Estimated by a model fitted to DFT

cubic Co2FeAl(110) grown on trigonal BeF2(01-11) by ML-estimated r2SCAN+rVV10 (remark: this method failed a lab check: work of separation) -> ideal work of separation (W_sep) 0.7 J/m^2
cubic ZrN(100) grown on cubic Y2C3(100) by ML-estimated r2SCAN+rVV10 -> ideal work of separation (W_sep) 1.65 J/m^2
tetragonal Sn(100) grown on cubic YN(100) by ML-estimated r2SCAN+rVV10 (remark: this method failed a lab check: work of separation) -> ideal work of separation (W_sep) 0.94 J/m^2
tetragonal Ta2B(001) grown on trigonal Te(10-10) by ML-estimated r2SCAN+rVV10 (remark: this method failed a lab check: work of separation) -> ideal work of separation (W_sep) 3.31 J/m^2
TiSi2(010) (Fddd) grown on rhombohedral MoS2(0001) by ML-estimated r2SCAN+rVV10 (remark: this method failed a lab check: work of separation) -> ideal work of separation (W_sep) 0.51 J/m^2
tetragonal In(001) grown on hexagonal Zr(0001) by ML-estimated r2SCAN+rVV10 -> ideal work of separation (W_sep) 2.55 J/m^2
rhombohedral LaAlO3(10-14) grown on cubic Dy2O3(110) by ML-estimated r2SCAN+rVV10 -> ideal work of separation (W_sep) 2.07 J/m^2
tetragonal Mo2N(101) grown on tetragonal CuInSe2(110) by ML-estimated r2SCAN+rVV10 (remark: this method failed a lab check: work of separation) -> ideal work of separation (W_sep) 2.65 J/m^2
P-3m1 TiSe2(0001) on P63/mmc Nb2AlC(0001) by ML-estimated r2SCAN+rVV10 -> ideal work of separation (W_sep) 2.67 J/m^2
Ag(111)/Al-terminated Ta2AlC(0001) (211 MAX structure) interface by ML-estimated r2SCAN+rVV10 (remark: this method has passed no lab check, and failed one on pairs that react) -> separation work 2.61 J/m^2
orthorhombic Pd3Te2(021) grown on rhombohedral CaPdF6(01-12) by ML-estimated r2SCAN+rVV10 (remark: this method failed a lab check: work of separation) -> ideal work of separation (W_sep) 0.98 J/m^2
cubic CdSe(110) grown on cubic LiCl(100) by ML-estimated r2SCAN+rVV10 -> ideal work of separation (W_sep) 0.21 J/m^2
cubic LaH2(111) grown on monoclinic TaS3(10-2) by ML-estimated r2SCAN+rVV10 -> ideal work of separation (W_sep) 1.72 J/m^2
hexagonal HfB2(0001) grown on hexagonal PtSb(10-10) by ML-estimated r2SCAN+rVV10 -> ideal work of separation (W_sep) 3.43 J/m^2
tetragonal TiAl3(112) grown on cubic LaNi2(100) by ML-estimated r2SCAN+rVV10 -> ideal work of separation (W_sep) 3.23 J/m^2
Pm-3n Nb3Pt(110) on Immm RbO(011) by ML-estimated r2SCAN+rVV10 (remark: this method failed a lab check: work of separation) -> ideal work of separation (W_sep) 0.69 J/m^2